Surrogate-model predictions

| compound | space group | system | theory | result |
|---|---|---|---|---|
| h-BN | - | Sc atom occupying a B lattice site paired with a N-on-B antisite | ML-estimated HSE | binding energy for neutral defects (positive = bound) 1.02 eV |
| monoclinic HfO2 | P21/c | interstitial H next to interstitial Li | surrogate HSE | binding energy for Fermi level at the host's own trapped hole's level (positive = bound) -0.09 eV |
| zinc-blende SiC | - | O interstitial defect paired with a Li atom occupying a Si lattice site | estimated HSE | binding energy for neutral defects (positive = bound) 2.07 eV |
| monoclinic ZrO2 | P21/c | Cl on O's site next to Nb on Zr's site | ML-predicted HSE | binding energy for (Cl_O–Nb_Zr) (q = -2) formed from Cl_O (q = -1) + Nb_Zr (q = -1) (positive = bound) 0.53 eV |
| HfZrO4 | Pc | O on Hf's site next to Si on Hf's site, an ordered alloy | ML-predicted HSE | binding energy for neutral defects (positive = bound) 0.98 eV |
| rutile SnO2 | #136 | Co interstitial defect paired with a missing Sn atom | ML-predicted HSE | binding energy for E_F at midgap (positive = bound) 3.46 eV |
| quartz (SiO2) | #154 | Na atom occupying a Si lattice site paired with a Hf atom occupying a Si lattice site | ML-predicted HSE | binding energy for E_F at the VBM (positive = bound) 0.92 eV |
| wurtzite GaN | P63mc | vacancy of Ga next to interstitial Be | surrogate HSE | binding energy for E_F at the VBM (positive = bound) 1.38 eV |
| β-Ga2O3 | C2/m | Te on O's site next to interstitial Ga | surrogate HSE | binding energy for (Te_O–Ga_i) (q = +7) formed from Te_O (q = +4) + Ga_i (q = +3) (positive = bound) -2.3 eV |
| wurtzite ZnO | P63mc | vacancy of Zn next to interstitial Li | surrogate HSE | binding energy for E_F at midgap (positive = bound) 2.51 eV |
| cubic GaAs | - | Cu atom occupying a Ga lattice site paired with a Cd atom occupying a Ga lattice site | estimated HSE | binding energy for (Cd_Ga–Cu_Ga) (q = -1) formed from Cd_Ga (q = -1) + Cu_Ga (q = 0) (positive = bound) 0.07 eV |
| CuAu-I ordered InGaAs2 | #115 | Co interstitial defect paired with a Si atom occupying an In lattice site, compositionally ordered alloy | surrogate HSE | binding energy for E_F at midgap (positive = bound) -0.31 eV |
| InGaZnO4 | #10 | Zn self-interstitial paired with a Ta atom occupying an In lattice site, compositionally ordered alloy | surrogate HSE | binding energy for neutral defects (positive = bound) 0.41 eV |